Machine-learning estimates, not calculations

Task: estimate the ML-estimated r²SCAN+rVV10 result for an AuSn4(010)/TaC(100) junction.
Answer: work of separation 1.36 J/m^2